Estimates from a network trained on simulations for real and hypothetical materials (not calculations).

crystal  symmetry  method  bulk modulus −V(∂P/∂V) [GPa]
Ti$_{2}$Ir$_{3}$In intermetallic  No. 2  ML-r2SCAN meta-GGA  214